Estimates, from a fitted model

Columns: ML-estimated energy gap [electron-volts]; ML-estimated bulk modulus [GPa]; ML-estimated thermal conductivity [W/(m K)]; ML-estimated heat of formation [eV/atom]; ML-estimated volume per atom [Å³/atom]
MnNd2O6Rh: 0.98 170 2.5 -2.7 11.89
Fe7HoO12: 2.01 200 5.7 -2.0 10.46
CaTa0.95Nb0.05NO2: 2.39 180 3.5 -2.6 12.35
BCa2FO3: 6.75 90 3.8 -3.4 12.94
SbSm3Te6: 0.43 53 0.78 -1.3 30.9
Ba2LaO6Y: 4.36 100 1.9 -3.3 17.38
Ba4Sb3Se8Cl: 1.48 32 0.56 -1.4 30.9
Ni0.2Cu0.8WO4: 2.40 150 3.3 -1.8 10.97